an ML model of a dielectric-dependent hybrid + spin-orbit coupling predicts that PbTiO3/BaSn0.25Ge0.75O3 on SrTiO3(001) (remark: this method failed a lab check) has an electron barrier from the first layer into the second of -1.86 eV.

an ML model of a dielectric-dependent hybrid + spin-orbit coupling predicts that PbHf0.75Ti0.25O3/YInO3 on Sr0.5Pb0.5SnO3(001) (remark: this method failed a lab check) has an electron barrier from the first layer into the second of 0.80 eV.

an ML model of a dielectric-dependent hybrid + spin-orbit coupling predicts that Ba0.5Ca0.5Hf0.25Sn0.75O3/BiLuO3 on SrTiO3(001) (remark: this method failed a lab check) has an electron barrier from the first layer into the second of 0.11 eV.

an ML model of a dielectric-dependent hybrid + spin-orbit coupling predicts that the interface of SrHfO$_{3}$ with SrSnO$_{3}$ grown on NdScO$_{3}$(001) (remark: this method failed a lab check) has an electron barrier from the first layer into the second of -2.21 eV.

an ML model of a dielectric-dependent hybrid + spin-orbit coupling gives the interface of SrTi$_{0.75}$Zr$_{0.25}$O$_{3}$ with Pb$_{0.5}$Ca$_{0.5}$SnO$_{3}$ grown on NdScO$_{3}$(001) (remark: this method failed a lab check) an electron barrier from the first layer into the second of 0.34 eV.

an ML model of a dielectric-dependent hybrid + spin-orbit coupling gives the interface of β-Al$_{0.25}$In$_{0.25}$Ga$_{1.5}$O$_{3}$ with β-Al$_{0.75}$In$_{0.5}$Ga$_{0.75}$O$_{3}$ grown on β-In$_{0.25}$Ga$_{1.75}$O$_{3}$(001) (remark: this method failed a lab check) an electron barrier from the first layer into the second of 0.09 eV.

an ML model of a dielectric-dependent hybrid + spin-orbit coupling predicts that β-In0.5Ga1.5O3/β-Al1.5Ga0.5O3 on β-Al0.75Ga1.25O3(001) (remark: this method failed a lab check) has an electron barrier from the first layer into the second of 1.75 eV.

an ML model of a dielectric-dependent hybrid + spin-orbit coupling predicts that the interface of LaIn$_{0.75}$Al$_{0.25}$O$_{3}$ with PbGe$_{0.75}$Ti$_{0.25}$O$_{3}$ grown on K$_{0.5}$Ag$_{0.5}$NbO$_{3}$(001) (remark: this method failed a lab check) has an electron barrier from the first layer into the second of -2.00 eV.

an ML model of a dielectric-dependent hybrid + spin-orbit coupling predicts that the interface of β-Ga$_{1.5}$Al$_{0.5}$O$_{3}$ with β-In$_{0.5}$Al$_{0.5}$GaO$_{3}$ grown on β-Al$_{0.25}$In$_{0.5}$Ga$_{1.25}$O$_{3}$(010) (remark: this method failed a lab check) has an electron barrier from the first layer into the second of -0.40 eV.

an ML model of a dielectric-dependent hybrid + spin-orbit coupling gives the interface of PbZrO$_{3}$ with PbSn$_{0.75}$Zr$_{0.25}$O$_{3}$ grown on LaAl$_{0.5}$Ga$_{0.5}$O$_{3}$(001) (remark: this method failed a lab check) an electron barrier from the first layer into the second of -0.19 eV.

an ML model of a dielectric-dependent hybrid + spin-orbit coupling predicts that the interface of PbTiO$_{3}$ with LaScO$_{3}$ grown on YScO$_{3}$(001) (remark: this method failed a lab check) has an electron barrier from the first layer into the second of 2.79 eV.

an ML model of a dielectric-dependent hybrid + spin-orbit coupling predicts that the interface of LaSc$_{0.25}$Al$_{0.75}$O$_{3}$ with AgNb$_{0.5}$Ta$_{0.5}$O$_{3}$ grown on SrTiO$_{3}$(001) (remark: this method failed a lab check) has an electron barrier from the first layer into the second of -2.68 eV.

an ML model of a dielectric-dependent hybrid + spin-orbit coupling predicts that β-Ga2O3/β-Al1.5Ga0.5O3 on β-Ga2O3(010) (remark: this method failed a lab check) has an electron barrier from the first layer into the second of 1.46 eV.

an ML model of a dielectric-dependent hybrid + spin-orbit coupling gives β-In0.5Ga1.5O3/β-Al0.5In0.5GaO3 on β-AlGaO3(001) (remark: this method failed a lab check) an electron barrier from the first layer into the second of 0.31 eV.

an ML model of a dielectric-dependent hybrid + spin-orbit coupling predicts that KNbO3/PbTiO3 on Ba0.5Sr0.5ZrO3(001) (remark: this method failed a lab check) has an electron barrier from the first layer into the second of 0.30 eV.

an ML model of a dielectric-dependent hybrid + spin-orbit coupling predicts that the interface of β-Lu$_{1.75}$In$_{0.25}$O$_{3}$ with β-AlGaO$_{3}$ grown on β-Al$_{0.25}$In$_{0.25}$Ga$_{1.5}$O$_{3}$(010) (remark: this method failed a lab check) has an electron barrier from the first layer into the second of 0.00 eV.

an ML model of a dielectric-dependent hybrid + spin-orbit coupling gives the interface of LaLu$_{0.5}$Ga$_{0.5}$O$_{3}$ with LaY$_{0.5}$Ga$_{0.5}$O$_{3}$ grown on Ba$_{0.5}$Pb$_{0.5}$TiO$_{3}$(001) (remark: this method failed a lab check) an electron barrier from the first layer into the second of -0.01 eV.

an ML model of a dielectric-dependent hybrid + spin-orbit coupling gives the interface of YScO$_{3}$ with BaGe$_{0.5}$Sn$_{0.5}$O$_{3}$ grown on LaInO$_{3}$(001) (remark: this method failed a lab check) an electron barrier from the first layer into the second of -4.04 eV.

an ML model of a dielectric-dependent hybrid + spin-orbit coupling gives the interface of β-Al$_{1.5}$In$_{0.25}$Ga$_{0.25}$O$_{3}$ with β-Ga$_{1.5}$In$_{0.5}$O$_{3}$ grown on β-In$_{0.25}$Ga$_{1.75}$O$_{3}$($\bar{2}$01) (remark: this method failed a lab check) an electron barrier from the first layer into the second of -1.04 eV.

an ML model of a dielectric-dependent hybrid + spin-orbit coupling predicts that the interface of SrHfO$_{3}$ with BaSnO$_{3}$ grown on KTaO$_{3}$(001) (remark: this method failed a lab check) has an electron barrier from the first layer into the second of -2.93 eV.

an ML model of a dielectric-dependent hybrid + spin-orbit coupling gives the interface of β-AlGaO$_{3}$ with β-Sc$_{0.75}$In$_{0.5}$Y$_{0.75}$O$_{3}$ grown on β-Ga$_{2}$O$_{3}$(001) (remark: this method failed a lab check) an electron barrier from the first layer into the second of 0.67 eV.

an ML model of a dielectric-dependent hybrid + spin-orbit coupling predicts that the interface of β-Ga$_{0.75}$Al$_{1.25}$O$_{3}$ with β-Al$_{1.25}$In$_{0.25}$Ga$_{0.5}$O$_{3}$ grown on β-Al$_{1.25}$In$_{0.25}$Ga$_{0.5}$O$_{3}$(001) (remark: this method failed a lab check) has an electron barrier from the first layer into the second of -0.49 eV.

an ML model of a dielectric-dependent hybrid + spin-orbit coupling predicts that the interface of AgNbO$_{3}$ with BaSnO$_{3}$ grown on SrZr$_{0.75}$Sn$_{0.25}$O$_{3}$(001) (remark: this method failed a lab check) has an electron barrier from the first layer into the second of -0.09 eV.

an ML model of a dielectric-dependent hybrid + spin-orbit coupling gives the interface of PbTiO$_{3}$ with LaY$_{0.5}$Al$_{0.5}$O$_{3}$ grown on Ba$_{0.5}$Pb$_{0.5}$Hf$_{0.25}$Sn$_{0.75}$O$_{3}$(001) (remark: this method failed a lab check) an electron barrier from the first layer into the second of 3.19 eV.

an ML model of a dielectric-dependent hybrid + spin-orbit coupling gives the interface of SrTiO$_{3}$ with BiLu$_{0.5}$Sc$_{0.5}$O$_{3}$ grown on KTaO$_{3}$(001) (remark: this method failed a lab check) an electron barrier from the first layer into the second of 0.93 eV.

an ML model of a dielectric-dependent hybrid + spin-orbit coupling predicts that the interface of β-AlGaO$_{3}$ with β-Ga$_{2}$O$_{3}$ grown on β-Ga$_{2}$O$_{3}$(001) (remark: this method failed a lab check) has an electron barrier from the first layer into the second of -0.90 eV.

an ML model of a dielectric-dependent hybrid + spin-orbit coupling gives Ba0.5Sr0.5Sn0.25Ge0.75O3/KTa0.75Nb0.25O3 on NdScO3(001) (remark: this method failed a lab check) an electron barrier from the first layer into the second of 1.16 eV.

an ML model of a dielectric-dependent hybrid + spin-orbit coupling predicts that the interface of NaSbO$_{3}$ with CaHfO$_{3}$ grown on GdScO$_{3}$(001) (remark: this method failed a lab check) has an electron barrier from the first layer into the second of 3.95 eV.

an ML model of a dielectric-dependent hybrid + spin-orbit coupling gives KNbO3/Ba0.5Pb0.5HfO3 on CaZrO3(001) (remark: this method failed a lab check) an electron barrier from the first layer into the second of 1.47 eV.

an ML model of a dielectric-dependent hybrid + spin-orbit coupling predicts that the interface of NaNbO$_{3}$ with SrSnO$_{3}$ grown on AgNbO$_{3}$(001) (remark: this method failed a lab check) has an electron barrier from the first layer into the second of 0.62 eV.

an ML model of a dielectric-dependent hybrid + spin-orbit coupling gives the interface of β-AlGaO$_{3}$ with β-Ga$_{0.5}$Al$_{1.5}$O$_{3}$ grown on β-Al$_{0.5}$Ga$_{1.5}$O$_{3}$(010) (remark: this method failed a lab check) an electron barrier from the first layer into the second of 0.39 eV.

an ML model of a dielectric-dependent hybrid + spin-orbit coupling gives the interface of β-Al$_{1.5}$In$_{0.25}$Ga$_{0.25}$O$_{3}$ with β-Al$_{0.5}$In$_{0.25}$Ga$_{1.25}$O$_{3}$ grown on β-AlGaO$_{3}$(001) (remark: this method failed a lab check) an electron barrier from the first layer into the second of -0.71 eV.